Learned estimates of DFT results for known or invented materials (not calculations)

Formula; Theory; Valence offset (film less substrate) [eV]
4H SiC(10-10) on Pm-3m SrTiO3(100); ML-r2SCAN+rVV10 with HSE06 band edges; 1.67
Fm-3m K2Se(111) on R-3m LiRhO2(10-14); ML-r2SCAN+rVV10 with HSE06 band edges; -0.35
tetragonal BaO2(110)/cubic ZnTe(110); ML-r2SCAN+rVV10 with HSE06 band edges; -0.62
Pna21 ZnCl2(010) on P4/nmm CaHBr(001), fit 2; ML-r2SCAN+rVV10 with HSE06 band edges; -1.52
trigonal SrMg2Sb2(0001)/trigonal Mg3Sb2(01-11), coincidence cell 2; ML-r2SCAN+rVV10 with HSE06 band edges; -0.23
P42/mnm SnO2(101) on Pm-3m BaSnO3(100); ML-r2SCAN+rVV10 with HSE06 band edges; -0.10
Fm-3m SrO(100) on I-42d ZnSnAs2(110); ML-r2SCAN+rVV10 with HSE06 band edges; -1.71
orthorhombic KO(111)/cubic GaAs(100); ML-r2SCAN+rVV10 with HSE06 band edges; -0.67